Machine-learning estimates, not calculations

surrogate r2SCAN+rVV10 gives La(111) on top of Pd-terminated PdCoO2(0001) (remark: this method has passed no lab check, and failed one on pairs that react) a work of separation of 4.6 J/m².
surrogate r2SCAN+rVV10 gives Cr2AlC(0001) (P63/mmc) on top of WC(10-11) (P-6m2) a work of separation of 5.3 J/m².
surrogate r2SCAN+rVV10 predicts that Pm-3m NdCd(100) on P4/nmm SrHCl(001) (remark: this method failed a lab check: work of separation) has a work of separation of 0.4 J/m².
surrogate r2SCAN+rVV10 predicts that YNiBi(100) (F-43m) on top of ZnSb2O6(100) (P42/mnm) has a work of separation of 2.5 J/m².
surrogate r2SCAN+rVV10 predicts that ScSi(111) (Cmcm) on top of TaMoN(001) (P4/nmm) has a work of separation of 1.5 J/m².
surrogate r2SCAN+rVV10 gives Cr3C2(001) (Pnma) on top of MoS2(0001) (R3m) (remark: this method failed a lab check: work of separation) a work of separation of 1.7 J/m².
surrogate r2SCAN+rVV10 gives PtSn2(110) (Fm-3m) on top of MnIr(101) (P4/mmm) a work of separation of 2.6 J/m².
surrogate r2SCAN+rVV10 gives TaIr3(100) (Pm-3m) on top of NaTmS2(10-14) (R-3m) (remark: this method failed a lab check: work of separation) a work of separation of 2.3 J/m².
surrogate r2SCAN+rVV10 predicts that Cs2O(0001) (R-3m) on top of LiI(111) (Fm-3m) has a work of separation of 0.3 J/m².
surrogate r2SCAN+rVV10 gives ZnV2O6(10-1) (C2/m) on top of HoN(100) (Fm-3m) a work of separation of 1.2 J/m².
surrogate r2SCAN+rVV10 gives P3221 SiO2(10-10) on R-3m Ba2PCl(0001) a work of separation of 1.5 J/m².
surrogate r2SCAN+rVV10 gives Ti5Si4(001) (P41212) on top of VN(100) (Fm-3m) a work of separation of 2.8 J/m².